Surrogate-model predictions

Formula  Theory  Remark  W_sep [J/m²]
Cmcm ScSi(001) on Pmmn Ag3Sn(001)  estimated r²SCAN+rVV10  -  1.61
Fm-3m CoSi2(110) on R-3m SrSn2As2(0001)  estimated r²SCAN+rVV10  -  1.31
zirconium molybdate (001) covered by gold(100)  estimated r²SCAN+rVV10  this method failed a lab check: work of separation  0.49
praseodymium dihydride (110) covered by HgIn(10-14)  estimated r²SCAN+rVV10  -  1.46
Immm V3B4(110) on I-4 Ni3P(110)  estimated r²SCAN+rVV10  -  4.31
indium fluoride (01-12) covered by bismuth dioxide (100)  estimated r²SCAN+rVV10  -  0.37
Nb4O5(101) covered by discandium carbide (01-11)  estimated r²SCAN+rVV10  -  2.67
tantalum digermanide (10-10) covered by β-Co(111)  estimated r²SCAN+rVV10  -  3.43
Ag2BaGeS4(001) covered by calcium selenide (100)  estimated r²SCAN+rVV10  -  0.41
P42/mnm TiO2(110) on R-3m NaScO2(0001)  estimated r²SCAN+rVV10  -  0.56
hafnium monosilicide (110) covered by titanium aluminide (001)  estimated r²SCAN+rVV10  -  3.53
Ga(010) on PbO(001) (litharge structure)  estimated r²SCAN+rVV10  this method failed a lab check: a work of adhesion's change between two substrates  0.43